# Predictions of a model fitted to DFT for real and hypothetical materials

[an ML model of a dielectric-dependent hybrid with spin–orbit coupling] silver niobate/SrHf₀.₅Sn₀.₅O₃ heterostructure on a (001) NaNbO₃ substrate (remark: this method failed a lab check): valence band offset Ev(AgNbO₃) − Ev(SrHf₀.₅Sn₀.₅O₃) = 1.57 eV
[an ML model of a dielectric-dependent hybrid with spin–orbit coupling] BaTi₀.₅Ge₀.₅O₃/strontium titanate heterostructure on a (001) LaScO₃ substrate (remark: this method failed a lab check): valence band offset Ev(BaTi₀.₅Ge₀.₅O₃) − Ev(SrTiO₃) = -0.15 eV
[an ML model of a dielectric-dependent hybrid with spin–orbit coupling] potassium niobate/YSc₀.₅In₀.₅O₃ heterostructure on a (001) LaAl₀.₂₅Sc₀.₇₅O₃ substrate (remark: this method failed a lab check): valence band offset Ev(KNbO₃) − Ev(YSc₀.₅In₀.₅O₃) = 0.29 eV
[an ML model of a dielectric-dependent hybrid with spin–orbit coupling] β-Al₀.₂₅In₀.₂₅Ga₁.₅O₃/β-AlGaO₃ heterostructure on a (010) β-AlGaO₃ substrate (remark: this method failed a lab check): valence band offset Ev(β-Al₀.₂₅In₀.₂₅Ga₁.₅O₃) − Ev(β-AlGaO₃) = 0.08 eV
[an ML model of a dielectric-dependent hybrid with spin–orbit coupling] β-Al₀.₇₅In₀.₅Ga₀.₇₅O₃/β-AlGaO₃ heterostructure on a (2̄01) β-AlIn₀.₅Ga₀.₅O₃ substrate (remark: this method failed a lab check): valence band offset Ev(β-Al₀.₇₅In₀.₅Ga₀.₇₅O₃) − Ev(β-AlGaO₃) = 0.37 eV
[an ML model of a dielectric-dependent hybrid with spin–orbit coupling] β-(Al₀.₂₅Ga₀.₇₅)₂O₃/β-(In₀.₂₅Ga₀.₇₅)₂O₃ heterostructure on a (010) β-Ga₂O₃ substrate (remark: this method failed a lab check): valence band offset Ev(β-Al₀.₅Ga₁.₅O₃) − Ev(β-In₀.₅Ga₁.₅O₃) = 0.02 eV
[an ML model of a dielectric-dependent hybrid with spin–orbit coupling] β-AlGaO₃/β-(In₀.₁₂₅Ga₀.₈₇₅)₂O₃ heterostructure on a (010) β-Al₀.₂₅Ga₁.₇₅O₃ substrate (remark: this method failed a lab check): valence band offset Ev(β-AlGaO₃) − Ev(β-In₀.₂₅Ga₁.₇₅O₃) = 0.02 eV
[an ML model of a dielectric-dependent hybrid with spin–orbit coupling] LaYO3/SrTiO3 on LaYO3(001) (remark: this method failed a lab check): valence band offset Ev(LaYO₃) − Ev(SrTiO₃) = -0.58 eV
[an ML model of a dielectric-dependent hybrid with spin–orbit coupling] potassium tantalate/silver tantalate heterostructure on a (001) SrSnO₃ substrate (remark: this method failed a lab check): valence band offset Ev(KTaO₃) − Ev(AgTaO₃) = -0.55 eV
[an ML model of a dielectric-dependent hybrid with spin–orbit coupling] lanthanum scandate/SrZr₀.₇₅Ti₀.₂₅O₃ heterostructure on a (001) Ba₀.₅Sr₀.₅HfO₃ substrate (remark: this method failed a lab check): valence band offset Ev(LaScO₃) − Ev(SrZr₀.₇₅Ti₀.₂₅O₃) = 0.20 eV
[an ML model of a dielectric-dependent hybrid with spin–orbit coupling] β-(In₀.₁₂₅Ga₀.₈₇₅)₂O₃/β-Al₀.₇₅In₀.₅Ga₀.₇₅O₃ heterostructure on a (001) β-AlGaO₃ substrate (remark: this method failed a lab check): valence band offset Ev(β-In₀.₂₅Ga₁.₇₅O₃) − Ev(β-Al₀.₇₅In₀.₅Ga₀.₇₅O₃) = -0.13 eV
[an ML model of a dielectric-dependent hybrid with spin–orbit coupling] lead metastannate/potassium tantalate heterostructure on a (001) NdGaO₃ substrate (remark: this method failed a lab check): valence band offset Ev(PbSnO₃) − Ev(KTaO₃) = 0.81 eV
[an ML model of a dielectric-dependent hybrid with spin–orbit coupling] potassium niobate/Y₀.₅Bi₀.₅ScO₃ heterostructure on a (001) KTa₀.₅Nb₀.₅O₃ substrate (remark: this method failed a lab check): valence band offset Ev(KNbO₃) − Ev(Y₀.₅Bi₀.₅ScO₃) = -0.76 eV
[an ML model of a dielectric-dependent hybrid with spin–orbit coupling] yttrium scandate/Ca₀.₅Pb₀.₅HfO₃ heterostructure on a (001) SrTiO₃ substrate (remark: this method failed a lab check): valence band offset Ev(YScO₃) − Ev(Ca₀.₅Pb₀.₅HfO₃) = -1.09 eV
[an ML model of a dielectric-dependent hybrid with spin–orbit coupling] Ba₀.₅Pb₀.₅TiO₃/Ba₀.₅Ca₀.₅SnO₃ heterostructure on a (001) NaNbO₃ substrate (remark: this method failed a lab check): valence band offset Ev(Ba₀.₅Pb₀.₅TiO₃) − Ev(Ba₀.₅Ca₀.₅SnO₃) = 1.81 eV
[an ML model of a dielectric-dependent hybrid with spin–orbit coupling] β-Al₀.₇₅In₀.₂₅GaO₃/β-(Al₀.₆₂₅Ga₀.₃₇₅)₂O₃ heterostructure on a (001) β-AlGaO₃ substrate (remark: this method failed a lab check): valence band offset Ev(β-Al₀.₇₅In₀.₂₅GaO₃) − Ev(β-Al₁.₂₅Ga₀.₇₅O₃) = 0.24 eV
[an ML model of a dielectric-dependent hybrid with spin–orbit coupling] KSbO3/Ba0.5Sr0.5TiO3 on K0.5Na0.5NbO3(001) (remark: this method failed a lab check): valence band offset Ev(KSbO₃) − Ev(Ba₀.₅Sr₀.₅TiO₃) = -0.74 eV
[an ML model of a dielectric-dependent hybrid with spin–orbit coupling] potassium metaantimonate/PbHf₀.₂₅Sn₀.₇₅O₃ heterostructure on a (001) KTa₀.₅Sb₀.₅O₃ substrate (remark: this method failed a lab check): valence band offset Ev(KSbO₃) − Ev(PbHf₀.₂₅Sn₀.₇₅O₃) = -0.93 eV
[an ML model of a dielectric-dependent hybrid with spin–orbit coupling] BaHf₀.₅Ge₀.₅O₃/BaTi₀.₇₅Ge₀.₂₅O₃ heterostructure on a (001) SrTiO₃ substrate (remark: this method failed a lab check): valence band offset Ev(BaHf₀.₅Ge₀.₅O₃) − Ev(BaTi₀.₇₅Ge₀.₂₅O₃) = -0.50 eV
[an ML model of a dielectric-dependent hybrid with spin–orbit coupling] strontium stannate/Y₀.₅Bi₀.₅ScO₃ heterostructure on a (001) Ba₀.₅Pb₀.₅HfO₃ substrate (remark: this method failed a lab check): valence band offset Ev(SrSnO₃) − Ev(Y₀.₅Bi₀.₅ScO₃) = -1.29 eV
[an ML model of a dielectric-dependent hybrid with spin–orbit coupling] lanthanum indate/LaAl₀.₂₅Lu₀.₇₅O₃ heterostructure on a (001) LaInO₃ substrate (remark: this method failed a lab check): valence band offset Ev(LaInO₃) − Ev(LaAl₀.₂₅Lu₀.₇₅O₃) = -0.24 eV
[an ML model of a dielectric-dependent hybrid with spin–orbit coupling] β-In0.25Ga1.75O3/β-Al0.75In0.5Ga0.75O3 on β-Al1.25In0.5Ga0.25O3(−201) (remark: this method failed a lab check): valence band offset Ev(β-In₀.₂₅Ga₁.₇₅O₃) − Ev(β-Al₀.₇₅In₀.₅Ga₀.₇₅O₃) = -0.15 eV
[an ML model of a dielectric-dependent hybrid with spin–orbit coupling] La₀.₅Y₀.₅ScO₃/Ba₀.₅Ca₀.₅SnO₃ heterostructure on a (001) SrTiO₃ substrate (remark: this method failed a lab check): valence band offset Ev(La₀.₅Y₀.₅ScO₃) − Ev(Ba₀.₅Ca₀.₅SnO₃) = 0.88 eV
[an ML model of a dielectric-dependent hybrid with spin–orbit coupling] PbHf₀.₂₅Ti₀.₇₅O₃/calcium stannate heterostructure on a (001) Sr₀.₅Pb₀.₅HfO₃ substrate (remark: this method failed a lab check): valence band offset Ev(PbHf₀.₂₅Ti₀.₇₅O₃) − Ev(CaSnO₃) = 1.66 eV
[an ML model of a dielectric-dependent hybrid with spin–orbit coupling] potassium metaantimonate/La₀.₅Bi₀.₅ScO₃ heterostructure on a (001) NaTa₀.₅Sb₀.₅O₃ substrate (remark: this method failed a lab check): valence band offset Ev(KSbO₃) − Ev(La₀.₅Bi₀.₅ScO₃) = -1.52 eV
[an ML model of a dielectric-dependent hybrid with spin–orbit coupling] NaTaO3/SrHfO3 on NaNbO3(001) (remark: this method failed a lab check): valence band offset Ev(NaTaO₃) − Ev(SrHfO₃) = -0.03 eV
[an ML model of a dielectric-dependent hybrid with spin–orbit coupling] SrSn₀.₅Ti₀.₅O₃/bismuth scandate heterostructure on a (001) SrSnO₃ substrate (remark: this method failed a lab check): valence band offset Ev(SrSn₀.₅Ti₀.₅O₃) − Ev(BiScO₃) = -1.04 eV
[an ML model of a dielectric-dependent hybrid with spin–orbit coupling] BiAlO3/Ba0.5Sr0.5TiO3 on KTaO3(001) (remark: this method failed a lab check): valence band offset Ev(BiAlO₃) − Ev(Ba₀.₅Sr₀.₅TiO₃) = 0.33 eV
[an ML model of a dielectric-dependent hybrid with spin–orbit coupling] β-(In₀.₁₂₅Ga₀.₈₇₅)₂O₃/β-(Al₀.₇₅Ga₀.₂₅)₂O₃ heterostructure on a (010) β-AlIn₀.₅Ga₀.₅O₃ substrate (remark: this method failed a lab check): valence band offset Ev(β-In₀.₂₅Ga₁.₇₅O₃) − Ev(β-Al₁.₅Ga₀.₅O₃) = 0.10 eV
[an ML model of a dielectric-dependent hybrid with spin–orbit coupling] LaAl₀.₅Sc₀.₅O₃/potassium niobate heterostructure on a (001) Ba₀.₅Ca₀.₅TiO₃ substrate (remark: this method failed a lab check): valence band offset Ev(LaAl₀.₅Sc₀.₅O₃) − Ev(KNbO₃) = -0.06 eV
[an ML model of a dielectric-dependent hybrid with spin–orbit coupling] KNbO3/SrZr0.5Sn0.5O3 on GdScO3(001) (remark: this method failed a lab check): valence band offset Ev(KNbO₃) − Ev(SrZr₀.₅Sn₀.₅O₃) = 0.66 eV
[an ML model of a dielectric-dependent hybrid with spin–orbit coupling] KNbO3/NaTaO3 on LaAlO3(001) (remark: this method failed a lab check): valence band offset Ev(KNbO₃) − Ev(NaTaO₃) = 0.41 eV